AuGaTi [R3m, no. 160] by ML-HSE06 → predicted band gap 0.28 eV
Sr4As2O [P21/m] by ML-r²SCAN → mean linear thermal expansion at 300 K 14.2 ppm/K
Ge2NbNi3 [C2/m, no. 12] by ML-r²SCAN → formation energy -0.35 eV/atom
amorphous 33TiO2–30HfO2–30ZrO2–7MgO (mol%) by ML-r2SCAN with HSE06's shift (remark: a learned potential made the glass; this method failed a lab check) → predicted Tauc gap 4.34 eV